According to ML-r2SCAN, La₂Pd₅Si₂ in P4/mmm has a formation energy of -0.88 eV atom⁻¹.